Q: What does ML-r²SCAN+rVV10 give for Ba8Sr12As10Se5 (space group Pca21)?
A: The bulk modulus is 38.2 GPa.

Task: estimate the ML-r2SCAN result for Zr2Cu4NiSn8S10 (space group C2/m).
Answer: bulk modulus 52 GPa

Task: estimate the ML-r2SCAN result for terbium(III) telluride (space group I-43d, #220).
Answer: bulk modulus 54 GPa

Task: estimate the ML-r2SCAN result for Ba2RaAlIn2As5 (space group C2/c, #15).
Answer: bulk modulus 39.9 GPa

Q: What does ML-r2SCAN give for Ge3MoN4 (space group Pmna, #53)?
A: The bulk modulus is 79 GPa.

Task: estimate the ML-r²SCAN+rVV10 result for Y3LuCr4W4O24 (space group Pc, #7).
Answer: bulk modulus 187 GPa

Task: estimate the ML-r²SCAN+U result for Fe7BiP4S4O32 (space group P-1, #2).
Answer: bulk modulus 83 GPa

Task: estimate the ML-r²SCAN+rVV10 result for CoSb2N4H8S4 (space group C2/c, #15).
Answer: bulk modulus 25.1 GPa

Task: estimate the ML-r2SCAN result for Mn3Nb18ReGe16 (space group Cm, #8).
Answer: bulk modulus 169 GPa

Q: What does ML-r2SCAN give for Bi6C2S (space group C2/m, #12)?
A: The bulk modulus is 28.0 GPa.

Task: estimate the ML-r²SCAN+U result for CaAs2O5 (space group Pmmn).
Answer: bulk modulus 56 GPa

Task: estimate the ML-r2SCAN result for Ca2PrAl24 (space group I4/mmm, #139).
Answer: bulk modulus 75 GPa